| crystal | space group | system | functional | remark | acceptor ionization energy (0/−) [eV] |
|---|---|---|---|---|---|
| cubic tin nitride | Fd-3m, no. 227 | C_{N} | ML-HSE06 | further charges may be stable | 1.12 |